Surrogate-model predictions

At the surrogate HSE level, a pair made of a Ba dopant on a Hf site and a Be dopant on a Hf site in monoclinic hafnium(IV) oxide (P2₁/c) (remark: shallow levels aren't counted) shows a (−2/−3) charge transition level above the VBM of 2.67 eV.
At the ML-estimated HSE level, a pair made of an O vacancy and an O vacancy in baddeleyite (zirconium(IV) oxide) (remark: shallow levels aren't counted) shows a (+3/+2) charge transition level above the VBM of 3.49 eV.
At the ML-predicted HSE level, a pair made of a B dopant on a Hf site and a Mn dopant on a Hf site in ordered Hf₀.₅Zr₀.₅O₂ (Pc) (chemically ordered alloy) (remark: shallow levels aren't counted) shows a (+4/+3) charge transition level above the VBM of 0.23 eV.